These calculated values have been blurred a little, so none is exact.

Density functional theory with approximate r2SCAN puts the metastable (1+/0) defect level above the top of the valence band for the Ge-Zr pair (Ge_Al–Zr_Al) in wurtzite AlN at 3.6 eV.
Our approximate r²SCAN+rVV10 estimate of the ideal work of separation (W_sep) for Fd-3m Si(100) on Pca21 PtGeSe(010) is about 2.34 J/m^2.
The conduction band offset ΔEc (positive if lower in phosphorene) obtained with approximate r²SCAN+rVV10 with HSE06 band edges for an InSe/phosphorene van der Waals heterostructure is -0.3 eV.
With approximate r²SCAN+rVV10 with HSE06 band edges, the φBn for ML WSe₂ in contact with NiSi₂(111) (remark: this method failed a lab check: a barrier's change between two contacts, against spectra) is about 0.75 eV.
The approximate r²SCAN (VASP, relaxed, spin orbit: False) prediction for the E_seg relative to the bulk of sample 9 of the contact of amorphous Ti₀.₅₀(Si,Ge)0.50 on Si₀.₅Ge₀.₅ with Ge replaced by Sb at plane 3, site 3 (2 Ge and 2 Si neighbours) is about -0.3 eV.
Using approximate HSE06, we find that the association energy (energy cost of separating the pair) for neutral defects for the F-F pair (F_O–Fᵢ) in c-In₂O₃ (remark: F_i can rearrange into a lower defect) is 2.12 eV.
Modelling the Mg-Si pair (Mg_Sc–Si_Sc) in bixbyite Sc₂O₃ with approximate HSE06, one finds that the association energy (energy cost of separating the pair) for neutral defects is 4.84 eV.
Our approximate r2SCAN estimate of the association energy (energy cost of separating the pair) for Sc_Si¹⁻ + V_Si²⁻ -> (Sc_Si-V_Si)³⁻ for the Sc-vacancy pair (Sc_Si–V_Si) in 4H-SiC (remark: Sc_Si–v_Si(-3) can rearrange into a lower defect; Sc_Si–v_Si can rearrange into a lower defect; v_Si can rearrange into a lower defect) is about -0.5 eV.
The association energy (energy cost of separating the pair) for Ge_Ga¹⁺ + V_O⁰ -> (Ge_Ga-V_O)¹⁺ that approximate HSE06 assigns to the Ge-vacancy pair (Ge_Ga–V_O) in β-Ga₂O₃ is 0.29 eV.
The approximate HSE06 prediction for the association energy (energy cost of separating the pair) for V_O²⁺ + V_Y¹⁺ -> (V_O-V_Y)³⁺ of an oxygen–yttrium divacancy (V_O–V_Y) in cubic Y₂O₃ (Ia3̄) (remark: the host may rearrange around v_O–v_Y(+3); the host may rearrange around v_Y(+1)) is 0.9 eV.
Method: approximate HSE06; property: association energy (energy cost of separating the pair) for EF = Ev + Eg/2; structure: the Si-vacancy pair (Si_Ga–V_Ga) in zinc-blende GaP (F4̄3m) (remark: Si_Ga–v_Ga can rearrange into a lower defect; v_Ga can rearrange into a lower defect); value: about 1.12 eV.
The approximate HSE06 + spin-orbit coupling value of the valence band offset ΔEv (positive if lower in InAs₀.₅₆₂₅Sb₀.₄₃₇₅) for an InₓAl₁₋ₓSb (x = 0.5)/InAs₁₋ₓSbₓ (x = 0.4375) heterostructure, strained to In₀.₅Al₀.₅Sb (110) (remark: a layer has next to no gap) is about -0.1 eV.
